compound, theory, remark, work of interfacial separation [J/m^2]
NdAlO3(01-12) [R-3c]/Ni3P(110) [I-4], ML-r²SCAN+rVV10, this method failed a lab check, 1.71